Estimated by a model fitted to DFT

P-3m1 Pr2O3(0001) on Pmc21 ScAlN2(010) [wurtzite (10-10)] by estimated r²SCAN+rVV10 => work of separation 1.77 J/m^2
BN(100) (F-43m) covered by ScS(100) (Fm-3m) by estimated r²SCAN+rVV10 (remark: this method failed a lab check: work of separation) => work of separation 2.54 J/m^2
NbRu(111) (P4/mmm) covered by Pd$_{13}$Te$_{3}$(111) (Fd-3m) by estimated r²SCAN+rVV10 => work of separation 4.81 J/m^2
Fe$_{2}$O$_{3}$(0001) (R-3c) covered by TaNi$_{3}$(001) (Pmmn) by estimated r²SCAN+rVV10 (remark: this method failed a lab check: work of separation) => work of separation 2.45 J/m^2
LuIr$_{2}$(110) (Fd-3m) covered by NbIr$_{3}$(110) (Pm-3m) by estimated r²SCAN+rVV10 => work of separation 5.75 J/m^2
RuO$_{2}$(100) (P4$_{2}$/mnm) covered by HoTl(100) (Pm-3m) by estimated r²SCAN+rVV10 => work of separation 5.49 J/m^2
NaCl(110) (Fm-3m) covered by TaSi$_{2}$(10-10) (P6$_{4}$22) by estimated r²SCAN+rVV10 (remark: this method failed a lab check: work of separation) => work of separation 0.85 J/m^2
Pnma Ir2Si(001) on C2/m Nb6C5(11-1) by estimated r²SCAN+rVV10 => work of separation 4.47 J/m^2
Pt(111) (Fm-3m) covered by Co(110) (Fm-3m) by estimated r²SCAN+rVV10 => work of separation 4.79 J/m^2
Cu(001) coating on Y$_{2}$Si$_{2}$O$_{7}$(110) (thortveitite structure) by estimated r²SCAN+rVV10 (remark: this method failed a lab check: a work of adhesion's change between two substrates) => work of separation 1.03 J/m^2
ScAl$_{3}$(110) (Pm-3m) covered by V$_{2}$GaC(0001) (P6$_{3}$/mmc) by estimated r²SCAN+rVV10 => work of separation 3.77 J/m^2
CoSi(100) (P2$_{1}$3) covered by Ti(0001) (P6$_{3}$/mmc) by estimated r²SCAN+rVV10 => work of separation 4.53 J/m^2
Be(0001) coating on Ta-ended TaN(10−11) (tungsten carbide structure) by estimated r²SCAN+rVV10 (remark: this method has passed no lab check, and failed one on pairs that react) => work of separation 4 J/m^2
P4/nmm ZrS(001) on Pnma LaBO3(101) by estimated r²SCAN+rVV10 (remark: this method failed a lab check: work of separation) => work of separation 0.62 J/m^2
Pmn21 Ag3PS4(100) on P63/mmc GaS(0001) by estimated r²SCAN+rVV10 => work of separation 0.27 J/m^2
Nb$_{2}$C(100) (Pnma) covered by ScGe(001) (Cmcm) by estimated r²SCAN+rVV10 => work of separation 3.22 J/m^2
Pd(100) (Fm-3m) covered by Nb$_{3}$Te(100) (Pm-3n) by estimated r²SCAN+rVV10 => work of separation 4.42 J/m^2
Fm-3m Pt(110) on F-43m ZnS(100) by estimated r²SCAN+rVV10 (remark: this method failed a lab check: work of separation) => work of separation 2.11 J/m^2
Th$_{2}$N$_{2}$Te(103) (I4/mmm) covered by Ti$_{5}$Al$_{2}$C$_{3}$(0001) (R-3m) by estimated r²SCAN+rVV10 (remark: this method failed a lab check: work of separation) => work of separation 2.29 J/m^2
LaSe(100) (Fm-3m) covered by NiMnSb(100) (F-43m) by estimated r²SCAN+rVV10 => work of separation 2.19 J/m^2
Si(111) (Fd-3m) covered by ErMg(111) (Pm-3m) by estimated r²SCAN+rVV10 (remark: this method failed a lab check: work of separation) => work of separation 3.19 J/m^2
Sn(110) (I4$_{1}$/amd) covered by Co(111) (Fm-3m) by estimated r²SCAN+rVV10 => work of separation 2.52 J/m^2
CuInO$_{2}$(01-12) (R-3m) covered by NbC(100) (Fm-3m) by estimated r²SCAN+rVV10 (remark: this method failed a lab check: work of separation) => work of separation 1.84 J/m^2
CuSe$_{2}$(101) (Pnnm) covered by BaAg$_{2}$(112) (Imma) by estimated r²SCAN+rVV10 => work of separation 1.66 J/m^2
LuS(100) (Fm-3m) covered by WC(10-11) (P-6m2) by estimated r²SCAN+rVV10 => work of separation 2.96 J/m^2
ZnGeAs$_{2}$(110) (I-42d) covered by ScGe$_{2}$(021) (Cmcm) by estimated r²SCAN+rVV10 (remark: this method failed a lab check: work of separation) => work of separation 1.45 J/m^2
RbSmS$_{2}$(10-14) (R-3m) covered by In(101) (I4/mmm) by estimated r²SCAN+rVV10 (remark: this method failed a lab check: work of separation) => work of separation 0.59 J/m^2
CrB$_{4}$(100) (Pnnm) covered by MgPd(100) (Pm-3m) by estimated r²SCAN+rVV10 => work of separation 3.25 J/m^2
Mo$_{2}$N(001) (I4$_{1}$/amd) covered by ScAl$_{3}$(110) (Pm-3m) by estimated r²SCAN+rVV10 => work of separation 3.33 J/m^2
Sn(100) coating on InTaO$_{4}$(010) (wolframite structure) by estimated r²SCAN+rVV10 (remark: this method failed a lab check: a work of adhesion's change between two substrates) => work of separation 0.82 J/m^2
CaGe$_{2}$O$_{5}$(010) (P-1) covered by YRh$_{2}$(111) (Fd-3m) by estimated r²SCAN+rVV10 (remark: this method failed a lab check: work of separation) => work of separation 1.63 J/m^2
Ga$_{2}$O$_{3}$(100) (C2/m) covered by BaZnO$_{2}$(01-12) (P3$_{1}$21) by estimated r²SCAN+rVV10 => work of separation 1.38 J/m^2